Surrogate-model predictions

With surrogate r2SCAN+rVV10, we obtain for LaAsTe(001) on a WSe2(0001) substrate a work per unit area to separate the interface into two free surfaces of 0.35 J/m2.
Calculations on the interface between Re(0001) and Mo2N(100) with surrogate r2SCAN+rVV10 (remark: this method has passed no lab check, and failed one on pairs that react) yield a reversible work per unit area to separate the interface into two free surfaces of 4.09 J/m2.
With surrogate r2SCAN+rVV10, we obtain for TiB2(0001) on a Ba2TiSi2O8(110) substrate (remark: this method failed a lab check: work of separation) a work per unit area to separate the interface into two free surfaces of 2.63 J/m2.
With surrogate r2SCAN+rVV10, we obtain for SrHCl(001) on a MgBe2N2(10-11) substrate a work per unit area to separate the interface into two free surfaces of 0.25 J/m2.
With surrogate r2SCAN+rVV10, we obtain for Pm-3m SmRh(110) on P-6m2 WN(10-10) a work per unit area to separate the interface into two free surfaces of 2.67 J/m2.
Calculations on Mo2N(001) on a Rh(111) substrate with surrogate r2SCAN+rVV10 yield a work per unit area to separate the interface into two free surfaces of 4.19 J/m2.
Calculations on I4/mmm TaNi2(001) on I4/mcm TiSb2(101) with surrogate r2SCAN+rVV10 yield a work per unit area to separate the interface into two free surfaces of 3.05 J/m2.
With surrogate r2SCAN+rVV10, we obtain for Fm-3m Cu(100) on Fm-3m BaS(100) (remark: this method failed a lab check: work of separation) a work per unit area to separate the interface into two free surfaces of 0.87 J/m2.
Calculations on Mg(0001) on an AgAlSe2(103) substrate with surrogate r2SCAN+rVV10 (remark: this method failed a lab check: work of separation) yield a work per unit area to separate the interface into two free surfaces of 0.99 J/m2.
Calculations on I-42d CuGaSe2(101) on P-3m1 Ho2O2Se(0001) with surrogate r2SCAN+rVV10 yield a work per unit area to separate the interface into two free surfaces of 0.4 J/m2.
With surrogate r2SCAN+rVV10, we obtain for Pm-3m LaPb3(100) on Fm-3m CaTe(100) (remark: this method failed a lab check: work of separation) a work per unit area to separate the interface into two free surfaces of 0.57 J/m2.
With surrogate r2SCAN+rVV10, we obtain for I-42m Cu2CdSnTe4(101) on Pnma GeS(100) a work per unit area to separate the interface into two free surfaces of 0.3 J/m2.